ML estimates for known or invented materials (not first-principles results)

Compound	Symmetry	System	Method	Remark	Result
Mo(110)/O-terminated PtCoO2(0001) (delafossite type) interface	-	-	ML-r2SCAN+rVV10	this method failed a lab check	work of adhesion (at most twice the metal's surface energy) 4.71 J/m²
Ti2Se5	P212121	-	ML-r2SCAN+U	-	electron density of states mass 3.1 m_e
Au(001) on Ti-ended Ti2AlN(0001) (211 MAX structure)	-	-	ML-r2SCAN+rVV10	this method failed a lab check	work of adhesion (at most twice the metal's surface energy) 2.75 J/m²
YLiTeO	P21	-	ML-r2SCAN+rVV10 shifted to the HSE06 gap	-	efficiency of an ideal solar cell 0.5 μm thick by direct absorption 2.4 %
KMgRhCl6	P312	-	ML-r2SCAN + SOC	-	valence spin splitting coefficient α 0.1596 eV Å
K2CrF8	C2/m	-	ML-r2SCAN shifted to the HSE06 gap	-	Abbe number 9.3
Al5P4Se	I4/m	-	ML-DFT (r2SCAN)	-	volume 17.5 Å³/atom
Rb2PdCl4	P4/mmm	-	ML-r2SCAN+rVV10 and r2SCAN	-	mean longitudinal polar phonon 16.7 meV
ThCuPtO	P4/nmm	-	ML-DFT (r2SCAN)	-	universal anisotropy index 2.43
TiVZnTa	P-3m1	-	ML-DFT (r2SCAN)	-	cohesive energy 4.79 eV/atom
Y2BiF11	Ibam	-	ML-DFT (r2SCAN)	-	transverse sound speed 2.96 km/s
MgCd2S3	Imm2	-	ML-r2SCAN+rVV10 and r2SCAN	-	hole polaron binding 59 meV
CsSmO2	R-3m	-	ML-r2SCAN+rVV10	-	universal anisotropy index 0.94
ThNbC2	R-3m	-	ML-DFT (r2SCAN)	-	Young's modulus 317 GPa
Pbcn W2C(101) on Pnma SnSe(100)	-	-	ML-r2SCAN+rVV10	-	interface dipole 0.52 eV
Ge7CN8	Cm	-	ML-DFT (r2SCAN)	-	zero point energy 88 meV/atom
Pd3In4	P6/mmm	-	ML-DFT (r2SCAN)	-	highest plasma frequency 7.00 eV
Ag2Ti(PO4)2	P-3	-	ML-DFT (r2SCAN)	-	total infrared intensity 15197 km/mol
Sc6Si2SbTe3	C2/m	-	ML-r2SCAN+rVV10	-	reflectance (dip in reflectance) 36.6 %
La8Mg7NiTe16	C2/c	-	ML-r2SCAN+rVV10	-	electron mass (along c) 1.00 m_e
Mg2NiAu4Zn	P4/mmm	-	ML-DFT (r2SCAN)	-	resistivity times mean free path along worst axis 11.6 ×10⁻¹⁶ Ω m²
In2W2O7	P21/c	-	ML-r2SCAN+U	-	predicted least direct gap slope with log volume 5.79 eV
Cu2SiS3	Cmc21	at T = 300 K	ML-r2SCAN+rVV10	-	median speed (heat carriers) 2.92 km/s
Li2CdSiTe2Se2	P1	-	ML-r2SCAN+rVV10	-	density 4.42 g/cm³